Estimates, from a fitted model

# ML-estimated energy of formation [eV/atom]; ML-estimated Young's modulus [GPa]; ML-estimated thermal conductivity [W/(m K)]
HNO2 | -0.35 19 2.24
CuP0.9Ta0.1O5.5H4 | -1.5 63 2.44
B3Ni2 | -0.21 320 49.4
CGa3 | 0.05 140 18.3
AlI9La2 | -1.5 19 0.494
CrGe4Sr | -0.30 100 2.52
La3LiIO2F11 | -3.5 70 1.08
CsMnS4 | -0.8 21 1.25
As2Ga6La6Se15 | -1.5 68 0.86
plumbic iodide | -0.32 15 0.454
As32Se21Y6 | -0.58 50 1.31
EuNb3Zn13Zr | -0.28 160 14.8
Br4Ga16P2Ta | -0.38 58 3.73
Ag2Zr | -0.12 120 31.7
MoPd2 | -0.09 260 46.9
CaK2O2 | -2.1 64 3.65
cobalt sesquioxide | -1.3 290 17.2
Li4MnO10Si3 | -2.7 120 3.39
CsF4Sm | -3.9 48 1.59
Al7S10 | -1.3 140 4.10
Hf2Pd7 | -0.8 230 46.1
CeCu3S3 | -1.1 80 1.18
K2RuCl6 | -1.5 20 0.92
CaMg5 (P63/mmc) | -0.06 49 62
Ba6Fe9O26Pb2 | -2.1 150 2.42
Cr2F2O4Si | -2.8 220 5.7
HfPd2 | -0.8 130 19.8
Li4Cr3Pb4O15 | -1.8 46 1.57
PmZn | -0.39 69 13.6
vanadium(V) chloride | -1.1 15 1.28
potassium tetraiodopalladate(II) | -1.1 14 0.88
Pd7Ag0.55Cu0.45 | -0.03 140 68